BaFeF5 (C2/c), (001) surface by ML-r²SCAN+U -> surface energy per unit area 0.38 J m-2